Approximate values: calculated results with some random noise added.

Checked the approximate hybrid DFT (HSE06) energy of partitioning from GaAs into Al0.5Ga0.5As for C substituting for As at the Al0.5Ga0.5As/GaAs(001) heterointerface (areal density 1.56 × 10¹⁴ cm⁻²) and got -0.20 eV.
Question: For a (11-21) grain boundary in ruthenium with sulfur atoms filling interstices 1 and 2 and replacing the host atoms at the open and crowded sites, what is the segregation energy per defect in approximate r²SCAN (Ansatz, on a learned potential's structure, coarse mesh)? Answer: -1.86 eV.
The table lists the approximate r²SCAN with HSE06 band edges hole barrier height for 4H-SiC(0001) covered by HfW2 (remark: this method failed its lab check) as 2.90 eV.
Within approximate hybrid DFT (HSE06), the complex binding energy for Ca_Al′ + V_N^{×} → (Ca_Al-V_N)′ (energy cost of separating the pair) for a pair made of Ca incorporated on the Al sublattice and a N monovacancy in wurtzite AlN comes to 1.32 eV.
The approximate r²SCAN+rVV10 with HSE06 band edges functional places the barrier height for electrons going from Sb2Te3 to PbI2 for monolayer lead iodide stacked on monolayer antimony telluride at about 0.50 eV.
We consider Ag_i migration in tetragonal TiSrO3 (charge state +2, unpaired electrons: 1), for which the approximate DFT (r2SCAN) E_mig for 3D diffusion is 1.89 eV.
Property: work of adhesion W_adh for rigid separation; system: the antimony(01-12)/ML platinum ditelluride junction; approximate r²SCAN+rVV10 value: about 0.74 J/m².
